crystal, method, work of adhesion W_adh for rigid separation [J m⁻²]
1L-α-In2Se3 (tetrahedral In down) in contact with VS2, ML-r2SCAN+rVV10, 0.25